Values estimated by a neural network for materials that may not exist (not calculations).

When melt-quenched amorphous Co67Nb11Ni14Mo8 is calculated with ML-r2SCAN (remark: a learned potential made the glass), the material density is 9.09 g/cm^3. We ran ML-r2SCAN+rVV10 on glassy Si0.66Zr0.34O1.687N0.209 (remark: a learned potential made the glass) and found that its material density is 3.36 g/cm^3. We ran ML-r2SCAN+rVV10 on amorphous Ag15Te85 (remark: a learned potential made the glass) and found that its material density is 6.37 g/cm^3. We ran ML-r2SCAN+rVV10 on amorphous P81Hf16Si3 oxynitride with 25% N (remark: a learned potential made the glass) and found that its material density is 3.52 g/cm^3. When melt-quenched amorphous Zr46Y38Mg16 is calculated with ML-r2SCAN (remark: a learned potential made the glass), the material density is 4.96 g/cm^3. We ran ML-r2SCAN+rVV10 on amorphous Hf75W20Si5 oxide (remark: a learned potential made the glass) and found that its material density is 8.05 g/cm^3. We ran ML-r2SCAN+rVV10 on glassy 57.5In2O3–31.5HfO2–11WO3 (mol%) (remark: a learned potential made the glass) and found that its material density is 7.46 g/cm^3. When glassy Ca40Si60 is calculated with ML-r2SCAN (remark: a learned potential made the glass), the material density is 2.55 g/cm^3. We ran ML-r2SCAN+rVV10 on glassy 95ZrO2–5CaO (mol%) (remark: a learned potential made the glass) and found that its material density is 5.39 g/cm^3. When glassy 41.8Al2O3–22.7ZrO2–18.4SiO2–17HfO2 (mol%) is calculated with ML-r2SCAN+rVV10 (remark: a learned potential made the glass), the material density is 4.40 g/cm^3. When glassy 71.8SiO2–25.6PbO–2.6B2O3 (mol%) is calculated with ML-r2SCAN+rVV10 (remark: a learned potential made the glass), the material density is 3.90 g/cm^3. We ran ML-r2SCAN+rVV10 on glassy As32Ge13Te31Se24 (remark: a learned potential made the glass) and found that its material density is 4.90 g/cm^3. We ran ML-r2SCAN+rVV10 on glassy 49.2HfO2–35.3SnO2–7P2O5–8.6BaO (mol%) (remark: a learned potential made the glass) and found that its material density is 6.99 g/cm^3. We ran ML-r2SCAN+rVV10 on amorphous Sr15Sb8Se77 (remark: a learned potential made the glass) and found that its material density is 4.65 g/cm^3. We ran ML-r2SCAN+rVV10 on glassy Sb34Ga12Te50Se4 (remark: a learned potential made the glass) and found that its material density is 5.67 g/cm^3. When glassy 32.8Al2O3–21.3Y2O3–36.1ZrO2–9.8Ta2O5 (mol%) is calculated with ML-r2SCAN+rVV10 (remark: a learned potential made the glass), the material density is 5.09 g/cm^3. We ran ML-r2SCAN+rVV10 on glassy Ge0.62Ti0.38O0.528N0.981 (remark: a learned potential made the glass) and found that its material density is 4.49 g/cm^3. We ran ML-r2SCAN+rVV10 on glassy 74.2TiO2–17Al2O3–8.8La2O3 (mol%) (remark: a learned potential made the glass) and found that its material density is 4.21 g/cm^3. When glassy 82.1SiO2–12.6SnO2–5.3Al2O3 (mol%) is calculated with ML-r2SCAN+rVV10 (remark: a learned potential made the glass), the material density is 2.73 g/cm^3. When glassy 66.7SrO–28.7La2O3–4.7Ta2O5 (mol%) is calculated with ML-r2SCAN+rVV10 (remark: a learned potential made the glass), the material density is 5.50 g/cm^3. We ran ML-r2SCAN+rVV10 on glassy 69.5TeO2–25.3ZrO2–5.3Ga2O3 (mol%) (remark: a learned potential made the glass) and found that its material density is 5.30 g/cm^3. We ran ML-r2SCAN on amorphous Co47B31P17Fe5 (remark: a learned potential made the glass) and found that its material density is 6.95 g/cm^3. We ran ML-r2SCAN+rVV10 on amorphous Zr87Cr13 oxide (remark: a learned potential made the glass) and found that its material density is 5.40 g/cm^3. When glassy Ta18Te82 is calculated with ML-r2SCAN+rVV10 (remark: a learned potential made the glass), the material density is 6.28 g/cm^3.